Estimated by a model fitted to DFT

P63/mcm Zr5Al3C(10-10) on Pm-3m TaIr3(100) by estimated r2SCAN+rVV10 => work of separation per unit area 5.64 J m-2
AlN (10-10) grown on Nd2O3 (01-11) by estimated r2SCAN+rVV10 => work of separation per unit area 2.02 J m-2
Pt3Ge2 (100) grown on TbHg (110) by estimated r2SCAN+rVV10 => work of separation per unit area 3.19 J m-2
ThSe (100) grown on PdCoO2 (01-12) by estimated r2SCAN+rVV10 => work of separation per unit area 3.06 J m-2